Rough figures, taken from calculations and perturbed at random.

Method: approximate DFT-r2SCAN; property: lowest energy found relative to the nearest pair (charge +1, 3.55 Å apart); structure: a pair made of S at the O position and Ge at the Ga position in monoclinic gallium oxide; value: -0.3 eV.
Next is a pair made of Ti at the Zr position and C at the O position in monoclinic zirconia, where approximate DFT-r2SCAN puts the lowest energy found relative to the nearest pair (charge -2, 4.52 Å apart) at 0.4 eV.
Method: approximate DFT-r2SCAN; property: lowest energy found relative to the nearest pair (charge -3, 4.34 Å apart); structure: a pair made of a Hf vacancy defect and F at the O position in o-hafnium oxide (Pca21) (remark: F_O–v_Hf can rearrange into a lower defect); value: about 1.14 eV.
For reference, the approximate DFT-r2SCAN lowest energy found relative to the nearest pair (charge -2, 2.95 Å apart) for a pair made of a substitutional Sn dopant and a substitutional Be dopant in cubic diamond (carbon) is -1.9 eV.
The approximate DFT-r2SCAN functional places the lowest energy found relative to the nearest pair (charge +1, 3.85 Å apart) for a pair made of Si at the Al position and La at the Al position in alpha-alumina (R-3c) at 0.35 eV.
The lowest energy found relative to the nearest pair (charge 0, 3.23 Å apart) for a pair made of Cu at the Zn position and Cl at the O position in zinc oxide (ZnO), according to approximate DFT-r2SCAN, is about 0.51 eV.
With approximate DFT-r2SCAN, the lowest energy found relative to the nearest pair (charge 0, 4.17 Å apart) for a pair made of Zr at the Sc position and N at the O position in cubic scandium oxide (Ia-3) is about 0.54 eV.
